Surrogate-model predictions

{"compound": "polar orthorhombic HfO2", "space_group": "Pca21, No. 29", "system": "nitrogen–scandium complex (N_i–Sc_Hf)", "method": "ML-DFT-HSE06", "pairing energy ((Sc_Hf-N_i)^{0} formed from Sc_Hf^{-1} + N_i^{+1}, positive if bound) [eV]": 0.46}